# Neural-network predictions for possibly hypothetical materials (not first-principles results)

Formula  Space group  System  Functional  Remark  Result
Ga2Pt8Si  C2/m  -  ML-r2SCAN meta-GGA  -  shear modulus G 47 GPa
amorphous Zr20Te80  -  -  ML-r2SCAN+rVV10  a learned potential made the glass  Young's modulus E 23 GPa
FeGe on Si(001), with segregated Li  -  -  ML-r2SCAN meta-GGA  -  interfacial energy per unit area (γ_int) 1.2 J m⁻²
KNbO3/LaAl0.25In0.75O3, pseudomorphic on Sr0.5Pb0.5TiO3(001)  -  -  an ML model of a dielectric-dependent hybrid + SOC  this method failed a lab check  VBO (KNbO3 − LaAl0.25In0.75O3) -0.2 eV
LiMoSiO4  Pnma  -  ML-r2SCAN+U  -  bulk modulus B 121 GPa
1L-PdS2/HfN(100)  -  -  ML-r2SCAN+rVV10 with HSE06 band edges  this method failed a lab check  n-type Schottky barrier height 1.0 eV
BiLaO4  P-1  -  ML-r2SCANh  -  εs 18
CuHo3GeS7  P6_3  -  ML-r2SCAN meta-GGA  -  shear modulus G 36 GPa
CdSe  F-43m  I on Se's site  ML-r2SCAN+rVV10 with HSE06 band edges  further charges may be stable  (+/0) CTL above the VBM 1.5 eV
(011)-oriented AlGaCuTa surface  Pmmm  -  ML-r2SCAN meta-GGA  -  vacuum work function 4.4 eV
MgAgSb  F-43m  -  ML-DFT (PBEsol)  -  shear modulus G 20 GPa
two-layer Ca3Cu2S4Br2  -  -  ML-r2SCAN+rVV10  this method failed a lab check  W_sep 0.29 J m⁻²
Al(111) on top of Zr-terminated CaZrO3(010)  -  -  ML-r2SCAN+rVV10  this method failed a lab check  ideal work of separation 1.2 J m⁻²
amorphous PbO-Y2O3 (26.6 mol% Y2O3, balance PbO)  -  -  ML-r2SCAN meta-GGA  a learned potential made the glass  zero-frequency dielectric constant 19
1L-ZrS3/Ru(0001)  -  -  ML-r2SCAN+rVV10 with HSE06 band edges  this method failed a lab check  n-type Schottky barrier height 0.2 eV
1L-SnS2/Zn(0001)  -  -  ML-r2SCAN+rVV10  -  work of separation without relaxation 0.5 J m⁻²
(011)-oriented MgH2 surface  Pbca  -  ML-r2SCAN meta-GGA  -  specific surface energy 0.6 J m⁻²
Os(0001) on top of Nb2O5(100)  -  -  ML-r2SCAN+rVV10  this method failed a lab check  ideal work of separation 1.5 J m⁻²
RuO2/BeTe(001) metal-semiconductor junction  -  -  ML-r2SCAN meta-GGA  -  interfacial energy per unit area (γ_int) -3.4 J m⁻²
Zr3Rh5B2  P4/mbm  neutral B vacancy, B-rich  ML-r2SCAN meta-GGA  -  ΔEf 0.9 eV
PdLa  Pmmm  -  ML-r2SCAN meta-GGA  without LO-TO splitting  ω_max(Γ) 118 1/cm
CuYO2  P6_3/mmc  Cl replacing O (Cl_O)  ML-HSE06 hybrid DFT  further charges may be stable  (+/0) CTL above the VBM 2.6 eV
Ba4IrO8  P2_1/m  -  ML-r2SCANh  -  εs 22
Al3Sb/HfSiO4 gate stack, with 4.5 interfacial O atoms per nm²  -  -  ML-r2SCAN meta-GGA  a learned potential made the glass; this method failed a lab check  effective metal work function 3.9 eV